Estimates, from a fitted model

ML-estimated ionization potential [eV]
Zn₀.₈Sn₁.₂N₂: 5.80
Br₂Cl₆Cs₂Rb₂Sn: 6.89
AlInO₂: 4.87
Cd₂InSn₂As₅: 5.28
Zr0.9Hf0.1Br3.1: 5.65
GeH₅CI₃N₂: 5.56
MnCuSeF: 5.04
orthorhombic Ag₃CdTe₃ [P2₁2₁2₁]: 5.29
I₉P₂Rb₃: 5.63
AgCdS₂C₃N₃: 7.24
B0.95Ga0.05N: 7.03
Sn₀.₅Pb₀.₅Cl₂: 6.98
Pd₀.₀₈Hf₀.₉₂Cl₂.₈₇: 5.99
FeBiH₉C₃Cl₃: 6.32
ZrPdS3: 6.21
K6Mn2Te3Cl16: 6.28
Zn₁.₀₇Sn₀.₉₃N₂: 5.79
Si₂.₇Ge₀.₃N₄: 7.06
SrBeSeF: 5.04
Ba₃TbNbCoO₈: 4.19
CuAsS2: 5.40
GeS₁.₈₆O₀.₁₄: 7.08
CsAlCuF₆: 7.04
Na₃AsS: 3.10